# Approximate values from a learned model for possibly hypothetical materials

[ML-r²SCAN] LuAuSi in P-6m2: plasma frequency ωp = 3.28 eV
[ML-r2SCAN+rVV10] CsCl-type Mg0.5Hg0.5: plasma frequency ωp = 9.36 eV
[ML-r²SCAN] Er2Ti3Al2Fe7Ni3 in P21/m: plasma frequency ωp = 2.20 eV
[ML-r²SCAN] Y5Bi3S in P63/mcm: unscreened plasma frequency ωp from the r²SCAN functional = 2.17 eV
[ML-r2SCAN+rVV10] Ta4GeTe in R-3: plasma frequency ωp = 2.41 eV
[ML-r2SCAN, from the Fermi surface] La3Mg2Ta2Al3Ag in P6/mmm: mean plasma frequency = 2.77 eV
[ML-r²SCAN] Ca8Pd2Ag in Cm: plasma frequency ωp = 2.62 eV
[ML-r²SCAN] IrScGaAl in P4mm: plasma frequency ωp = 3.90 eV
[ML-r²SCAN] La4Y3Sc14Cr15Ni4 in C2/m: plasma frequency ωp = 1.37 eV
[ML-r²SCAN] Mg6IrAs in I4/mmm: plasma frequency ωp = 4.55 eV
[ML-r²SCAN] YPd7Sb2 in P-62m: plasma frequency ωp = 3.74 eV
[ML-r²SCAN] YZrRuIr in P4mm: plasma frequency ωp = 3.49 eV
[ML-r²SCAN] Ba3LaZn6Ir4 in P-1: plasma frequency ωp = 2.47 eV
[ML-r2SCAN+rVV10] ordered Ta0.5Nb0.5Se2 in Pmmn: plasma frequency ωp = 2.17 eV
[ML-r²SCAN] Dy2CoSe in Cmcm: plasma frequency ωp = 2.26 eV
[ML-r²SCAN] Zr12Fe6Ge2Ir3Pt14Rh3 in P4/mmm: plasma frequency ωp = 2.65 eV